Machine-learning estimates for possibly hypothetical materials (not first-principles results)

WB2(10-12) on a PtS2(0001) substrate; ML-r2SCAN+rVV10 with HSE06 band edges (remark: this method failed a lab check); electron barrier 0.6 eV
BaAg5(11-21) on a CdTe(110) substrate; ML-r2SCAN+rVV10 with HSE06 band edges (remark: this method failed a lab check); electron barrier 0.3 eV
PdHg(101) on a tetragonal GeO2(100) substrate; ML-r2SCAN+rVV10 with HSE06 band edges (remark: this method failed a lab check); electron barrier -0.2 eV
P-3m1 Ti2O(10-10) on Aea2 Si2CN4(100); ML-r2SCAN+rVV10 with HSE06 band edges (remark: this method failed a lab check); electron barrier 2.7 eV
TmIn3(111) on a Sr2TiO4(001) substrate; ML-r2SCAN+rVV10 with HSE06 band edges (remark: this method failed a lab check; 4f levels left out); electron barrier 0.0 eV
Pt3Ge(101) on a BaNiO3(10-10) substrate; ML-r2SCAN+rVV10 with HSE06 band edges (remark: this method failed a lab check); electron barrier 0.7 eV
Ni3B(001) on a TiO2(112) [I41/amd] substrate; ML-r2SCAN+rVV10 with HSE06 band edges (remark: this method failed a lab check); electron barrier 0.3 eV
Ti5Si3(10-10) on a BaSb2O6(10-11) substrate; ML-r2SCAN+rVV10 with HSE06 band edges (remark: this method failed a lab check); electron barrier 0.3 eV